Estimates, from a fitted model

Columns: ML-estimated Debye temperature [K]; ML-estimated formation energy [eV/at.]; ML-estimated Young's modulus [GPa]
Y₃Co₄P₁₂.₉₆Te₀.₀₄: 560 -0.80 223
BaSr₂Sb₂: 180 -1.19 40.0
MnPt₂: 300 -0.41 242
TlAs: 170 0.00 51
Zr₆Fe₀.₃Mn₀.₇Sb₂ (P-62m, no. 189): 300 -0.62 155
SiCdLi: 330 -0.14 76
NaTa₀.₂Ga₂Au₃.₈: 170 -0.28 63
Mn2SiO: 490 -1.06 194
NiO₃: 500 -0.46 148
La₂PtB₃: 330 -0.70 155
La₄Ni: 150 -0.17 36.3
Al₀.₉₇In₀.₀₃F₃: 590 -3.90 120
Ba2NiMo0.14W0.86O6: 410 -2.61 188
Zr2.97O0.03Ni4Sb4: 350 -0.71 149
LaCd₂Cu₉: 280 -0.10 112
Mn₀.₇Fe₂.₃P: 430 -0.43 206
Sr₂H₆Rh: 360 -0.58 77
LaCo0.01Ni0.99C2: 460 -0.37 197
Zr2Ni0.9Fe0.1: 230 -0.35 73
LuFeSi: 320 -0.63 160
Ba0.94Ca0.06Cr2As2: 260 -0.65 78
LaNi₂P₀.₆₉Si₁.₃₁: 390 -0.86 172
Se₁.₁₈Fe₀.₈₂CrGa: 290 -0.41 102
Ba₀.₉₈Sr₀.₀₂BrF: 220 -3.48 48.2